All values below are estimates from a machine-learned model of what the named method would give, not calculations or measurements. Some random noise has been added.

The short answer is that the estimated HSE06 neutral-state binding energy for Ni at an interstitial site as a nearest neighbour of Ru on the Si sublattice in SiGe, ordered as zinc blende (the real alloy is random) is 1.28 eV.
Our estimated r2SCAN estimate of the dopant segregation energy (positive if the dopant prefers the semiconductor interior to every interface site) for a single Ta interstitial at an interface site in the TaSi2 (CrSi2 type)/Ge(110) stack (remark: an idealized interface) is -3.3 eV.
In this work, the interface segregation energy for PtGe2 (CaCl2 type) on Si(110) with Cl at an interstitial site at the interface (remark: an idealized interface) at the estimated r2SCAN level is -4.01 eV.
If estimated r2SCAN+rVV10 is used for Pd(111)/KTaO3(110) (cubic perovskite structure) with 13.4 atoms/nm² of Mn between film and substrate (remark: this method failed a lab check: a work of adhesion's change between two substrates), the resulting work of separation after relaxation is about 2.03 J/m².
The value we adopt for the estimated HSE06 binding energy of zinc-blende ZnS containing a single Sc interstitial and one Ru atom in an interstitial position as nearest neighbours (remark: all defects neutral) is about 2.6 eV.
Within estimated r2SCAN+rVV10, the relaxed adhesion energy (work per area to split the interface, minimized over which surface keeps the impurity) for the In(101)/TiSi-ended Mn5Si3-type Ti5Si3(0001) stack with F impurities at 1.2e15 cm⁻² between the layers (remark: this method has passed no lab check, and failed one on pairs that react) comes to 0.8 J/m².
The estimated HSE06 functional places the binding energy (cost of moving the two defects far apart, all species neutral) for one N atom in an interstitial position and In substituting for W on neighbouring sites in WSe2 (P63/mmc) at 0.7 eV.
Note that the estimated HSE06 defect-defect binding energy for the 1NN complex of Fe substituting for Ge with the Zr interstitial in SiGe, ordered as zinc blende (the real alloy is random) (remark: all defects neutral) is about 2.3 eV.
In the case of lithium niobate-type LiTaO3(11-20) coated with Cd(0001), with Cl at 9.8 atoms per nm² at the boundary (remark: not checked against measurements), the relaxed separation work from estimated r2SCAN is 0.52 J/m².
